Surrogate-model predictions

Q: What does ML-r2SCAN+rVV10 give for anti-ThCr2Si2-type Gd2BiO2(101) on tetragonal Ti4O5(100)?
A: The work of separation is 1.85 J/m^2.

Q: What does ML-r2SCAN+rVV10 give for Fd-3m YNi2(110) on Pm-3n Mo3Si(100)?
A: The work of separation is 4.28 J/m^2.

Q: What does ML-r2SCAN+rVV10 give for cubic TiIr3(111) on hcp Er(0001)?
A: The work of separation is 4.37 J/m^2.

Q: What does ML-r2SCAN+rVV10 give for C2/m MnPS3(001) on Pmn21 Cu2ZnSiS4(010)?
A: The work of separation is 0.26 J/m^2.

Task: estimate the ML-r2SCAN+rVV10 result for orthorhombic FeAl6(100) on cubic SrSe(100) (remark: this method failed a lab check: work of separation).
Answer: work of separation 0.61 J/m^2

Q: What does ML-r2SCAN+rVV10 give for hexagonal K3P(10-10) on rhombohedral RbLuO2(0001)?
A: The work of separation is 0.5 J/m^2.

Task: estimate the ML-r2SCAN+rVV10 result for WC-type ZrTe(11-20) on cubic V3Si(110).
Answer: work of separation 2.86 J/m^2

Task: estimate the ML-r2SCAN+rVV10 result for TaN(10-10) (P-6m2) on orthorhombic Y3Ge5(001).
Answer: work of separation 1.35 J/m^2

Task: estimate the ML-r2SCAN+rVV10 result for MAX-phase Ti2GaN(0001) on cubic LaPb3(111).
Answer: work of separation 2.8 J/m^2

Q: What does ML-r2SCAN+rVV10 give for Pd(111) on LiGaO2(010) (β-NaFeO2 structure) (remark: this method failed a lab check: a work of adhesion's change between two substrates)?
A: The work of separation is 1.41 J/m^2.

Q: What does ML-r2SCAN+rVV10 give for P4/mmm BaNb7O9(001) on Fm-3m Co(111)?
A: The work of separation is 1.65 J/m^2.

Q: What does ML-r2SCAN+rVV10 give for TiSi2-type RuAl2(001) on tetragonal Th2N2Te(103)?
A: The work of separation is 1.52 J/m^2.